Approximate values from a learned model for materials that may not exist (not calculations).

crystal  space group  system  functional  remark  result
VFe/6H-SiC(000-1)  -  -  ML-r2SCAN  -  interfacial energy per unit area (γ<sub>int</sub>) 2.84 J/m2
Y<sub>3</sub>VMo<sub>2</sub>Ir<sub>12</sub>  Pm, no. 6  -  ML-PBEsol  -  intrinsic resistivity at 300 K 57 μΩ-cm
K<sub>2</sub>ScInO<sub>4</sub>  P-3m1, no. 164  vanadium dopant on a Sc site  ML-r²SCAN with HSE06 band edges  further charges may be stable  (0/-1) defect level above the top of the valence band 4.04 eV
Ga3Nb on amorphous Al2O3  -  -  ML-r2SCAN  a learned potential made the glass  work per unit area to separate the interface without relaxation 0.68 J/m2